Formula, Symmetry, System, Method, Remark, Result
monoclinic Zn3Sb2P4, P2, temp. 300 K, ML-r2SCAN+rVV10, -, isotopically pure lattice thermal conductivity 7 W/(m K)
triclinic calcium cerium selenide CaCe2Se4, P-1, (10-1) face, ML-r2SCAN+rVV10, -, surface energy 0.6 J/m2
orthorhombic Zr3SiFe, Cmcm, (011) face, an ML model of the study of adsorption in HSE06 (starting from r2SCAN's structures), -, adsorption energy of OH by HSE06 -2.3 eV
a-Ge23Sb6S71 (at.%), -, -, ML-r2SCAN+D3, a learned potential made the glass, estimated gap without tail states 2.3 eV
monoclinic barium chromium chloride BaCrCl4, C2/m, -, ML-r2SCAN+rVV10, -, electron effective mass 4 m_e
rhombohedral Cs2Y4Se5S6, R3, -, ML-r2SCAN+rVV10, -, hole mass 1.8 m_e
MgBe2N2(10-11) [P-3m1]/BiVO4(11-1) [C2/c], -, -, ML-r2SCAN+rVV10 with HSE06 band edges, -, valence offset (film less substrate) 1.7 eV
NbN(100) [Fm-3m] on a LuTaO4(010) [P2/c] substrate, -, -, ML-r2SCAN+rVV10 with HSE06 band edges, this method failed a lab check, electron barrier 0.7 eV
AgPt4Se8, F-43m, -, ML-r2SCAN, -, formation energy -0.3 eV/atom
trigonal zinc niobium bismuth carbide Zn29Nb6BiC4, P3m1, (0001) face, ML-RPBE, -, adsorption energy of COOH by RPBE -0.2 eV
TiMg, Pmma, "neutral Ti vacancy, Ti-rich", ML-r2SCAN, -, formation energy 1.8 eV
Si-terminated Mo3Si(110)–Ta(110) interface, -, -, ML-r2SCAN+rVV10, this method failed a lab check, work of separation 4.6 J/m²
amorphous La59Hf15Y15Pb11 oxide, -, -, ML-r2SCAN+rVV10, a learned potential made the glass, formation energy -3.5 eV/atom
"RhTe2 contact to Si(111), with As segregated at the interface", -, -, ML-r2SCAN, -, interface energy 0.2 J/m²
orthorhombic Ti2GaPt5 intermetallic, Pbam, -, ML-r2SCAN, -, estimated band gap 0.0 eV
tetragonal NaAg9Zn2 intermetallic, I41/amd, (101) face, ML-r2SCAN, -, surface energy 0.9 J/m2